Within ML-r²SCAN with HSE06's shift, amorphous silicon aluminum boron oxynitride (Si₀.₇₂Al₀.₁₇B₀.₁₁O₀.₇₄₄N₀.₇₄₄) (remark: a learned potential made the glass; this method failed a lab check) is found to have an estimated Tauc bandgap Eg of 5.1 eV.
Within ML-r²SCAN+rVV10, C10H8N2O8 in P21/c is found to have a CBM effective mass of 4 m0.
Magnesium on the sulfur site (MgS) in Rb₆MgS₄ in P2₁/c, #14 was studied in ML-r²SCAN+rVV10 with HSE06 band edges (remark: further charges may be stable), where its acceptor ionization energy (0/-) equals 3.0 eV.
CrO2F2 in Cmcm was studied in ML-r²SCAN+rVV10 (remark: without LO-TO splitting), where its highest phonon wavenumber at q = 0 (without LO–TO splitting) equals 1091 1/cm.
Within ML-r2SCAN meta-GGA, amorphous Se₀.₆₇S₀.₂₄Sb₀.₀₉ (remark: a learned potential made the glass) is found to have a static k value of 9.
Within ML-HSE06 hybrid DFT, ScF₃ in P6/mmm, #191 is found to have an optical dielectric constant of 1.9.
Within ML-r2SCAN meta-GGA, the (001) surface of Pt5SeS4 in P42/m is found to have a surface energy σ of 1.1 J m⁻².
AlSb/In0.3125Al0.5625Ga0.125As on GaAs(001) was studied in ML-HSE06+SOC (remark: this method failed a lab check), where its conduction-band offset (In₀.₃₁₂₅Al₀.₅₆₂₅Ga₀.₁₂₅As minus AlSb) equals 0.3 eV.
CaBiO(BO₃) in Pnma, #62 was studied in ML-r2SCAN meta-GGA, where its estimated band gap equals 4.0 eV.
Within ML-r²SCAN+rVV10, Rb₂NaGaBi₂ in Ibam, #72 is found to have a CBM effective mass of 0.3 m0.
Within ML-HSE06 hybrid DFT, C on As's site in MgSnAsSb in I212121 (remark: further charges may be stable) is found to have an acceptor ionization energy (0/-) of 0.0 eV.
Within ML-r²SCAN+rVV10, the neutral sulfur vacancy (VS) in Te₈S₇ in P-3m1, #164 (S-rich) is found to have a ΔEf of 0.4 eV.
a cubic BaS(100)/orthorhombic SnS(100) junction was studied in ML-r²SCAN+rVV10 (remark: this method failed a lab check), where its interface separation energy equals 0.5 J m⁻².
Within ML-r2SCAN meta-GGA, Ca₃UTc₂Ni₇Sn₃ in Pmm2, #25 is found to have a modulus of rigidity of 45 GPa.
Within ML-r²SCAN+rVV10 with HSE06 band edges, Zr(0001)/orthorhombic perovskite-type LaScO₃(100) is found to have an n-SBH of 1.3 eV.
the NbRh₃/ZnSe(001) contact was studied in ML-r²SCAN with HSE06 band edges (remark: this method failed a lab check), where its n-SBH equals 1.3 eV.